Cu₁₀NiPd₇ (P6̄2m, No. 189), neutral Pd monovacancy (V_Pd), μ_Pd at the Pd-rich limit / ML-DFT (r2SCAN) / energy of formation 1.27 eV
Ba3CaSn2O9 (P-3m1), neutral O vacancy, O-rich / ML-DFT (r2SCAN) / energy of formation -0.36 eV